Predictions of a model fitted to DFT for possibly hypothetical materials (not calculations).

Pd4Ni16Ta3Sc [Imma]
functional: ML-r2SCAN meta-GGA
shear modulus: 96 GPa

BiGa4Sb3 [Pmn21]
functional: ML-r2SCAN meta-GGA
shear modulus: 31.3 GPa

Rh5Co3Al10Mn2 [P4/mmm]
functional: ML-r2SCAN meta-GGA
shear modulus: 105 GPa

Rb3Mg2Br7 [I4/mmm]
functional: ML-r²SCAN+rVV10
shear modulus: 11.5 GPa

Ba3Pt8Sr [R3m]
functional: ML-GGA-PBEsol
shear modulus: 49.0 GPa

SnICl [P21]
functional: ML-r2SCAN meta-GGA
shear modulus: 4.81 GPa

AuRhMg6Sr2 [Fm-3m]
functional: ML-r2SCAN meta-GGA
shear modulus: 22.1 GPa

IrCdP [P1]
functional: ML-r²SCAN+rVV10
shear modulus: 45.3 GPa